Estimated by a model fitted to DFT

surrogate HSE06 predicts that the nearest-neighbour pair of the B_Si substitutional defect and one Fe atom in place of a host Si atom in orthorhombic Si2N2O has a binding energy (Fermi level at mid-gap) of -0.41 eV. surrogate HSE06 predicts that the nearest-neighbour configuration of the Ga monovacancy and a single S atom replacing Sb in zinc-blende GaSb (F-43m) has a binding energy when E_F lies at mid-gap of 1.18 eV. surrogate HSE06 predicts that substitutional Na on the Ga sublattice next to a N_i interstitial in wurtzite GaN has a Fermi-level-dependent binding energy at mid-gap of 1.83 eV. ML-predicted HSE06 predicts that Ca on Mg's site next to Ca on Mg's site in rock-salt MgO has a binding energy of the complex formed via Ca_Mg(0) + Ca_Mg(+1) → Ca_Mg–Ca_Mg(+1) of 0.04 eV. ML-estimated HSE06 predicts that a complex of the In_Al substitutional defect and I on the As sublattice at nearest-neighbour separation in zinc-blende AlAs (F-43m) has a binding energy (positive if they attract) (between neutral defects) of 0.25 eV. ML-HSE06 gives a nearest-neighbor pair of phosphorus substituting for hafnium and silver replacing a zirconium atom in HfZrO4 (Pc) (an ordered alloy) a charge-neutral pair binding energy of 4.53 eV. ML-HSE06 gives Al on the Zr site paired with Sn replacing a Zr atom in monoclinic ZrO2 a neutral-state association energy of 0.18 eV. ML-predicted HSE06 gives the 1NN complex of Sr on the B sublattice with an extra C atom between lattice sites in cubic BAs a neutral-state association energy of 0.83 eV. ML-predicted HSE06 predicts that the P_Hf-Zr_Hf complex in monoclinic HfO2 has a complex binding energy for total charge -3 of 0.12 eV. ML-HSE06 predicts that an extra Na atom between lattice sites adjacent to an interstitial O atom in α-quartz SiO2 has a binding energy (positive if they attract) (Na_i(+1) + O_i(-1) → Na_i–O_i(0)) of 1.59 eV. surrogate HSE06 predicts that the Ga_i-Ga_i pair in monoclinic Ga2O3 has an association energy for Ga_i(+1) + Ga_i(+3) → Ga_i–Ga_i(+4) of -0.61 eV. ML-HSE06 predicts that P on Be's site next to Se on O's site in wurtzite BeO has a binding energy (positive if they attract) (P_Be(-1) + Se_O(0) → P_Be–Se_O(-1)) of 1.41 eV. ML-estimated HSE gives vanadium (V, which isn't a vacancy) on Si's site next to interstitial Co in 4H-SiC (P63mc) a pairing energy (positive = bound) for (vanadium_Si-Coᵢ)¹⁺ from vanadium_Si⁰ + Coᵢ¹⁺ of 0.77 eV. ML-HSE06 gives the 1NN complex of O at a site normally held by Ga with the O_i defect in InGaZnO4 (P2/m) (an ordered alloy) a binding energy for all-neutral constituents of 1.42 eV. surrogate HSE06 predicts that an As atom occupying a N site next to a N_i interstitial in wurtzite AlN has a fixed-charge binding energy (q = -1) of 0.32 eV. surrogate HSE06 gives Sn on W's site next to a vacancy of W in bulk 2H-WS2 a binding energy (positive if they attract) (Sn_W(-2) + v_W(-1) → Sn_W–v_W(-3)) of 0.06 eV. ML-estimated HSE06 predicts that interstitial Fe with Zn on the In sublattice as its nearest neighbour in zinc-blende InP (F-43m) has a pair binding energy at total charge 0 of 0.59 eV. ML-HSE06 predicts that Te replacing O neighboring a vanadium interstitial defect in A-type lanthanum(III) oxide has an Eb ((Te_O–vanadium_i)^- from Te_O^0 + vanadium_i^-, isolated defects minus complex) of 0.75 eV. ML-HSE06 predicts that a single Ba atom replacing Mo directly beside an interstitial F atom in bulk 2H-MoS2 has a binding energy evaluated at the conduction band's bottom of -0.05 eV. ML-HSE06 predicts that Ga on Sr's site next to a vacancy of Sr in tetragonal SrTiO3 (I4/mcm) has a binding energy (positive if they attract) (between neutral defects) of 2.51 eV. surrogate HSE06 predicts that a nearest-neighbor pair of Re in place of one Hf atom and Ge substituting for Si in hafnon, HfSiO4 has a binding energy of the pair in charge state -5 of -1.06 eV. surrogate HSE06 gives the Al_Ge substitutional defect paired with Sn at a site normally held by Ge at nearest-neighbour distance in alpha-quartz GeO2 (P3121) a charge-neutral pair binding energy of 0.12 eV. estimated HSE06 gives As on O's site next to Cd on Sn's site in α-SnO (P4/nmm) a binding energy (positive if they attract) (between neutral defects) of 0.57 eV. ML-HSE06 predicts that the Al monovacancy paired with an interstitial O atom at nearest-neighbour distance in α-Al2O3 has a binding energy (positive if they attract) (between neutral defects) of 2.57 eV. ML-predicted HSE06 predicts that a complex of substitutional As on the C sublattice and Ti on the C site in cubic diamond (C) has an equilibrium binding energy at the valence band's top of -0.78 eV. ML-estimated HSE06 predicts that Li at an interstitial site immediately neighbouring the Na_Ti substitutional defect in anatase TiO2 (I41/amd) has a binding energy (positive if they attract) (between neutral defects) of 2.88 eV. ML-estimated HSE06 predicts that Cl on O's site next to Cl on O's site in bixbyite In2O3 has a binding energy (attraction positive) for Cl_O(+1) + Cl_O(+1) → Cl_O–Cl_O(+2) of -0.29 eV. surrogate HSE06 predicts that zirconium substituting for calcium beside tantalum in place of one calcium atom in CaF2 (Fm-3m) has a binding energy for Ta_Ca(-2) + Zr_Ca(0) → Ta_Ca–Zr_Ca(-2) of 1.24 eV. ML-predicted HSE06 predicts that niobium substituting for copper beside niobium on the copper site in cuprite Cu2O has a binding energy associated with Nb_Cu(0) + Nb_Cu(+1) → Nb_Cu–Nb_Cu(+1) of 0.56 eV. ML-estimated HSE predicts that a vanadium interstitial complexed with a potassium interstitial in rutile SnO$_2$ (No. 136) has an association energy (positive means attraction) for neutral defects of 0.29 eV. estimated HSE06 gives the Li interstitial next to one Sb atom in place of a host Si atom in β-Si3N4 a binding energy (positive if they attract) (Fermi level at mid-gap) of -0.07 eV. ML-predicted HSE06 gives a nearest-neighbor pair of interstitial C and Li on the Zn site in wurtzite ZnO (P63mc) a E_B (neutral) of 2.91 eV.